Properties predicted by machine learning

Within ML-r2SCAN+rVV10, Ni(111) on MgB-ended MgB2(10−14) (aluminium diboride structure) (remark: this method failed a lab check) is found to have a work of separation of 3.25 J/m².
ML GaTe contacted by RuO2(110) was studied in ML-r2SCAN+rVV10, where its unrelaxed work of separation equals 0.40 J/m².